These calculated values have been blurred a little, so none is exact

approximate HSE06 gives Sn at a site normally held by Si in the first coordination shell of the F interstitial in low quartz (SiO2) (remark: Sn_Si–F_i(+1) can rearrange into a lower defect; Sn_Si–F_i can rearrange into a lower defect; the host may rearrange around Sn_Si–F_i(+1)) a thermodynamic +1/0 level above the valence band of 1.04 eV.
approximate HSE06 gives a missing La atom paired with a V_O vacancy in hexagonal La2O3 (P-3m1) a stabilization energy of the pair in v_La(-3) + v_O(+1) → v_La–v_O(-2) of 0.36 eV.
approximate HSE06 gives a vacant Ge site paired with a vacant O site in rutile GeO2 (P42/mnm) (remark: v_Ge–v_O(+2) can rearrange into a lower defect; the host may rearrange around v_Ge–v_O(+2); a lower state of v_Ge–v_O(+2) may be missing; the host may rearrange around v_Ge–v_O(+1); v_Ge–v_O can rearrange into a lower defect) a (+2/+1) level measured from the valence band maximum of 1.02 eV.
approximate HSE06 gives Sn on Ge's site next to a vacancy of Si in zinc-blende SiGe (F-43m) (an ordered alloy) (remark: Sn_Ge(0) can rearrange into a lower defect) a binding energy evaluated at the conduction band's bottom of 1.22 eV.